# Neural-network predictions for materials that may not exist (not first-principles results)

With ML-r2SCAN, we obtain for La₂O(ThN₂)₂ (No. 15) (at 300 K) a median lifetime (heat carriers) of 12.1 ps.
Calculations on LaCl₂ (No. 194) (at 300 K) with ML-r2SCAN+rVV10 yield a median lifetime (heat carriers) of 15.9 ps.
With ML-r2SCAN+U, we obtain for CaV₂O(AsO₄)₂ (No. 62) (at 300 K) a median lifetime (heat carriers) of 1.74 ps.
With ML-r2SCAN+rVV10, we obtain for BaSnAs₂Se₈ (No. 147) (at 300 K) a median lifetime (heat carriers) of 1.93 ps.
Calculations on Sr₂SnSi₄O₁₂ (No. 11) (at 300 K) with ML-r2SCAN yield a median lifetime (heat carriers) of 6.1 ps.
Calculations on Li₈SnO₆ (No. 148) (at 300 K) with ML-r2SCAN yield a median lifetime (heat carriers) of 5.4 ps.
Calculations on SrIn₂GeO₆ (No. 217) (at 300 K) with ML-r2SCAN yield a median lifetime (heat carriers) of 12.0 ps.
With ML-r2SCAN, we obtain for BaCe₂In₂O₇ (No. 136) (at 300 K) a median lifetime (heat carriers) of 7.4 ps.